Surrogate-model predictions for known or invented materials (not first-principles results)

Compound  Space group  Case  Method  Remark  Result
NaAgSn14H6N4O12  P-1  -  ML-r2SCAN+rVV10  without LO-TO splitting  top optical phonon 2966 cm⁻¹
Ru(11-20) contact to PtSe2 monolayer  -  -  ML-r2SCAN+rVV10 with HSE06 band edges  this method failed a lab check  electron barrier 1.53 eV
cubic Ti3Zn2O8  -  -  ML-r2SCAN meta-GGA  -  mean linear thermal expansion at 300 K 5.7 ppm/K
Mg4BeTe4Se  I-4  (110) surface, from the bulk band edges  ML-r2SCAN+rVV10  -  ionization potential 6.11 eV
Al4RuCo3  Im-3m  neutral vacancy on the Ru sublattice, Ru-rich  ML-r2SCAN meta-GGA  -  defect formation energy 2.45 eV
RuPd15Ir3Sr5  P-62m  -  ML-r2SCAN, from the Fermi surface  -  mean plasma frequency 2.61 eV
Cu8NbCaSb6  P-43m  -  ML-r2SCAN meta-GGA  -  bulk modulus 83 GPa
MnZr4C5  I4/m  -  ML-r2SCAN meta-GGA  -  bulk modulus 224 GPa
In2AgPN4  Pmn2_1  (110) surface  ML-r2SCAN meta-GGA  -  adsorption energy of F by r2SCAN 0.02 eV
Ga2PbIr8Ta9Si7  I-4m2  -  ML-r2SCAN meta-GGA  -  bulk modulus 210 GPa
SrWC2  R-3m  -  ML-DFT-LDA  -  bulk modulus 169 GPa
PbF2(111) with an Ir(111) overlayer  -  -  ML-r2SCAN+rVV10 with HSE06 band edges  -  electron barrier 2.92 eV
junction between CdSe and In0.1875Ga0.8125As0.875Sb0.125, pseudomorphic on GaSb(110)  -  -  ML-HSE06 with spin–orbit coupling  this method failed a lab check  electron barrier from the first layer into the second -0.32 eV
amorphous In52Al48 oxynitride with 52% N  -  -  ML-r2SCAN+rVV10  a learned potential made the glass  Young's modulus 131 GPa
junction between In0.1875Ga0.8125As0.5625P0.4375 and Al0.6875Ga0.3125As, pseudomorphic on GaP(110)  -  -  ML-HSE06 with spin–orbit coupling  this method failed a lab check  electron barrier from the first layer into the second -0.20 eV
ZnMgBaP2  Pnma  neutral vacancy on the P sublattice, P-rich  ML-r2SCAN meta-GGA  -  defect formation energy 3.07 eV
PtRuP  F-43m  -  ML-r2SCAN meta-GGA  -  plasma frequency 7.05 eV
Sn8ZnSr9Ra3K6  Pmn2_1  -  ML-r2SCAN meta-GGA  -  shear modulus 12.7 GPa
BiI3 (bismuth(III) iodide)  R-3  B on the Bi site  ML-r2SCAN+rVV10 with HSE06 band edges  further charges may be stable  transition level above valence band (0/-1) 2.46 eV
Ir(111) contact to PbI2 monolayer  -  -  ML-r2SCAN+rVV10  -  unrelaxed work of separation 0.45 J/m²
TlScB2O6  R-3  (11-23) surface, from the bulk band edges  ML-r2SCAN meta-GGA  -  ionization potential 7.31 eV
RuSi (ruthenium monosilicide)  Pnma  (101) surface  ML-RPBE  -  adsorption energy of H by RPBE -0.32 eV
tetragonal FePd(100) deposited on orthorhombic Mg2SiO4(101)  -  -  ML-r2SCAN+rVV10 with HSE06 band edges  this method failed a lab check  electron barrier 2.77 eV
ThScSe4  C2/m  -  ML-r2SCAN+rVV10  -  hole mass 0.69 m_e
cubic Mg2Sn(110)/trigonal ZrS2(0001)  -  -  ML-r2SCAN+rVV10 with HSE06 band edges  -  valence offset (film less substrate) 1.51 eV
SrTi(PO4)2  C2/c  at 300 K  ML-r2SCAN meta-GGA  -  isotopically pure lattice thermal conductivity 2.69 W/(m K)
Zr in the Al matrix (T = 750 K)  -  -  ML-r2SCAN meta-GGA  -  free energy of segregation to grain boundaries -0.43 eV
tetragonal NbAs(001) deposited on orthorhombic AgCd2GaS4(100)  -  -  ML-r2SCAN+rVV10 with HSE06 band edges  this method failed a lab check  electron barrier 0.45 eV
Ni10CuZn8Sc  P4mm  -  ML-r2SCAN meta-GGA  -  plasma frequency 4.25 eV
Ba3Tm2Cu2PtO10  C2/m  -  ML-r2SCAN meta-GGA  -  hole mass 7.5 m_e
Ga2NiBa  P6_3/mmc  neutral vacancy on the Ni sublattice, Ni-rich  ML-r2SCAN meta-GGA  -  defect formation energy 0.92 eV
Hf7SnO16  P1  interstitial Co  an ML model of the study of a defect (r2SCAN, against HSE06's band edges)  further charges may be stable  defect's formation energy in mid-gap, under the growth that favours it 2.24 eV